{"compound": "HgI₂O₆", "space_group": "P3", "method": "ML-DD-r²SCANH with spin-orbit coupling", "estimated band gap [eV]": 4.53}
{"compound": "ScHgRbF₆(112̄0) surface", "space_group": "P312", "method": "ML-r²SCAN+rVV10", "ionization potential [eV]": 8.10}